Estimated by a model fitted to DFT

{"compound": "Si-I", "system": "Pt replacing a Si atom paired with a Si_i interstitial", "method": "surrogate HSE06", "binding energy at E_F = the conduction band's bottom [eV]": 2.38}
{"compound": "4H-SiC", "space_group": "P63mc", "system": "Ga on C's site next to Se on Si's site", "method": "ML-HSE06", "pair binding energy for a Fermi level at the conduction band's bottom [eV]": 1}
{"compound": "MgO", "space_group": "Fm-3m", "system": "Bi migration by the interstitial mechanism, rock-salt, charge +1", "method": "ML-predicted HSE06", "migration barrier [eV]": 1.04}
{"compound": "cubic InP", "space_group": "F-43m", "system": "Fe_In-Li_In pair", "method": "ML-estimated HSE06", "fixed-charge binding energy (q = +1) [eV]": 0.32}
{"compound": "Hf0.5Zr0.5O2 in hafnia's polar orthorhombic form, with Hf and Zr in alternate (001) planes", "system": "nearest-neighbor pair of sulfur replacing an oxygen atom and a manganese atom occupying a zirconium site", "method": "ML-HSE06", "remark": "shallow levels aren't counted", "+5/+3 level relative to the VBM [eV]": 1.17}
{"compound": "wurtzite ZnO", "system": "F_O-Li_i complex", "method": "surrogate HSE06", "binding energy associated with F_O(+1) + Li_i(+1) → F_O–Li_i(+2) [eV]": -0.54}
{"compound": "monoclinic ZrO2", "system": "Be on the Zr sublattice adjacent to a vacancy left by a missing O atom", "method": "ML-predicted HSE06", "fixed-charge binding energy for Be_Zr(-2) + v_O(+2) → Be_Zr–v_O(0) [eV]": 2.02}
{"compound": "β-Si3N4", "system": "substitutional Ba on the Si site in the first coordination shell of Ca occupying one Si site", "method": "surrogate HSE06", "remark": "shallow levels aren't counted", "transition level above valence band (-1/-2) [eV]": 2.16}